Output of a DFT surrogate for known or invented materials (not first-principles results):

Mg2VF6 in P42/mnm was studied in ML-r2SCAN+U, where its mean electron mass equals 0.5 electron masses.
Within ML-r²SCAN, rhombohedral ordered ZnSe0.75Te0.25 in R3m is found to have a mean linear thermal expansion at 300 K of 8 ppm/K.
Within ML-r²SCAN, tetragonal Hf1 O4 Sn1 in P4/nmm is found to have an electronic permittivity of 4.3.
Within ML-r²SCAN, BaSrPd4S12 in Cmce (at 300 K) is found to have an isotopically pure lattice thermal conductivity of 1.0 W/(m K).
Within ML-r²SCAN, tetragonal Br1 F1 Ge1 in P4/nmm is found to have a static permittivity of 58.
KCd4Ga5Se6S6 in Pnma was studied in ML-r²SCAN, where its predicted band gap equals 2.0 eV.
Within ML-r2SCAN+rVV10, Li and Cd on each other's sites in tetragonal Cd1 Li2 Si1 Te4 in I-42m (charge: 0) is found to have an energy to exchange two nearby atoms of 0.4 eV.
Within ML-r²SCAN, tetragonal Cs5 Mo4 O16 Y1 in I41/a is found to have a mean electron mass of 4 electron masses.
The (102) facet of tetragonal Re1 Ti2 Tl1 in P4/nmm was studied in ML-r²SCAN, where its work function equals 4.2 eV.
Within ML-r2SCAN+rVV10 with HSE06 band edges, interstitial S in Cd4Se3S in Pmm2 (in the growth that favours it most) (remark: further charges may be stable) is found to have a formation energy with Fermi level in mid gap of 1.5 eV.
cubic Mo1 Ru4 Ti3 in Im-3m was studied in ML-r²SCAN, where its shear modulus equals 102 GPa.
Within ML-r²SCAN, orthorhombic Al1 Ga3 Sc3 in Cmcm is found to have a predicted band gap of 0.0 eV.
the InAlP2(110)–PtSi interface was studied in ML-r²SCAN, where its interface energy equals 0.7 J/m².
Within ML-r2SCAN+U, monoclinic Ca1 Nb2 O4 in Cm is found to have a mean electron mass of 1.9 electron masses.
Within ML-r²SCAN, SiO2/HfO2 (amorphous, oxide dipole layer with Mo/Ca = 75/25) (remark: a learned potential made the glass; this method failed a lab check; the HfO2 is largely crystalline) is found to have a threshold shift of -0.42 V.
Within ML-r2SCAN+U+rVV10, monoclinic La1 Mo1 O11 Pu1 Sc2 in C2/c is found to have a bulk modulus of 112 GPa.